Surrogate-model predictions

cubic HoHg(110) deposited on tetragonal NbPd3(112)
functional: ML-predicted r2SCAN+rVV10
work of separation: 3.04 J/m²